Surrogate-model predictions

[ML-estimated r2SCAN+rVV10] P4₂/nmc HfO₂ (001) with a Fd3̄m CoCr₂O₄ (100) overlayer: work of separation per unit area = 2.38 J m-2
[ML-estimated r2SCAN+rVV10] I4/mmm MoSi₂ (101) with an I4/mcm CoSn₂ (101) overlayer: work of separation per unit area = 2.45 J m-2
[ML-estimated r2SCAN+rVV10] I4/mcm Co₂B (101) with a P6₃/mmc Dy (0001) overlayer: work of separation per unit area = 4 J m-2
[ML-estimated r2SCAN+rVV10] Fm3̄m Ir (100) with a P6₃/mmc Co (101̄0) overlayer: work of separation per unit area = 4.73 J m-2
[ML-estimated r2SCAN+rVV10] R3m MoS₂ (0001) with a Pmmn Cu₃Sn (100) overlayer (remark: this method failed a lab check: work of separation): work of separation per unit area = 0.45 J m-2
[ML-estimated r2SCAN+rVV10] Fm3̄m NaBr (110) with a P6₃/mmc Ti₃Al (0001) overlayer (remark: this method failed a lab check: work of separation): work of separation per unit area = 0.79 J m-2
[ML-estimated r2SCAN+rVV10] Im-3m Cr(111) on P63/mmc AuSn(0001): work of separation per unit area = 3.92 J m-2
[ML-estimated r2SCAN+rVV10] Pm-3m Pd3Sn(100) on P4/nmm BaHCl(001) (remark: this method failed a lab check: work of separation): work of separation per unit area = 0.78 J m-2
[ML-estimated r2SCAN+rVV10] C2/m Nb₂Se (001) with a P6₃/mmc Os (0001) overlayer: work of separation per unit area = 2.46 J m-2
[ML-estimated r2SCAN+rVV10] Ni(001) on Ti-ended Ti3SiC2(0001) (312 MAX structure) (remark: this method has passed no lab check, and failed one on pairs that react): interface separation energy = 5.32 J m-2
[ML-estimated r2SCAN+rVV10] Im3̄m Mo (100) with a P6̄2m Yb₃Si₅ (101̄1) overlayer: work of separation per unit area = 4.06 J m-2
[ML-estimated r2SCAN+rVV10] Pn3̄m Cu₂O (110) with a Pm3̄n Nb₃Sn (110) overlayer (remark: this method failed a lab check: work of separation): work of separation per unit area = 3.86 J m-2
[ML-estimated r2SCAN+rVV10] P3̄m1 SrMg₂Sb₂ (0001) with a P6₃/mmc MoS₂ (0001) overlayer: work of separation per unit area = 0.4 J m-2
[ML-estimated r2SCAN+rVV10] Im3̄m Na (100) with a Pm3̄m TmTl (110) overlayer: work of separation per unit area = 0.85 J m-2
[ML-estimated r2SCAN+rVV10] I4/mmm Ba₂ZnN₂ (110) with a Fm3̄m Cu (111) overlayer (remark: this method failed a lab check: work of separation): work of separation per unit area = 1.34 J m-2
[ML-estimated r2SCAN+rVV10] Os(0001) on YTaO4(010) (M′-fergusonite structure) (remark: this method failed a lab check: a work of adhesion's change between two substrates): interface separation energy = 0.88 J m-2
[ML-estimated r2SCAN+rVV10] P6̄m2 TaN (112̄0) with a P6₃/mmc Tb (101̄0) overlayer: work of separation per unit area = 3.6 J m-2
[ML-estimated r2SCAN+rVV10] Cmce KO (010) with a P6/mmm ScB₂ (101̄1) overlayer (remark: this method failed a lab check: work of separation): work of separation per unit area = 2.6 J m-2
[ML-estimated r2SCAN+rVV10] Pm-3m ThTe(110) on R-3m NaTmS2(0001) (remark: this method failed a lab check: work of separation): work of separation per unit area = 1 J m-2
[ML-estimated r2SCAN+rVV10] P6₃/mmc WS₂ (0001) with a P6/mmm LaCu₂ (0001) overlayer (remark: this method failed a lab check: work of separation): work of separation per unit area = 1.16 J m-2
[ML-estimated r2SCAN+rVV10] Pm3̄m MgPd (110) with a Fd3̄m LiZn (100) overlayer: work of separation per unit area = 1.9 J m-2
[ML-estimated r2SCAN+rVV10] interface between Rh (111) and TiO₂ (001) (brookite structure) (remark: this method failed a lab check: a work of adhesion's change between two substrates): interface separation energy = 1.45 J m-2
[ML-estimated r2SCAN+rVV10] P42/mnm MoO2(101) on P63/mmc Nb2AlC(0001): work of separation per unit area = 3.95 J m-2
[ML-estimated r2SCAN+rVV10] Cmc2₁ Mg₂PN₃ (100) with a Pnma Ni₂Ge (001) overlayer (remark: this method failed a lab check: work of separation): work of separation per unit area = 1.74 J m-2
[ML-estimated r2SCAN+rVV10] I4/mcm Ta2Si(101) on I4/mmm Y2BiO2(103): work of separation per unit area = 2 J m-2
[ML-estimated r2SCAN+rVV10] Fd3̄m YRh₂ (110) with a Cmcm ZrSi₂ (001) overlayer: work of separation per unit area = 3.96 J m-2
[ML-estimated r2SCAN+rVV10] P-6m2 TaN(10-10) on Pa-3 PtP2(100) (remark: this method failed a lab check: work of separation): work of separation per unit area = 1.37 J m-2
[ML-estimated r2SCAN+rVV10] Fm3̄m Co (111) with a R3̄c Ni₃C (101̄4) overlayer: work of separation per unit area = 4.27 J m-2
[ML-estimated r2SCAN+rVV10] I4/mcm Ta₂B (101) with a Cmce CoGe₂ (201) overlayer: work of separation per unit area = 3.93 J m-2
[ML-estimated r2SCAN+rVV10] Pm3̄n V₃Sn (100) with an I4/mmm WSi₂ (001) overlayer: work of separation per unit area = 3.88 J m-2
[ML-estimated r2SCAN+rVV10] R-3m Sb(01-15) on P63/mmc Hf(10-10): work of separation per unit area = 2.48 J m-2
[ML-estimated r2SCAN+rVV10] P6₃/mmc Li₃As (101̄1) with a Pm3̄m YMg (100) overlayer (remark: this method failed a lab check: work of separation): work of separation per unit area = 1.3 J m-2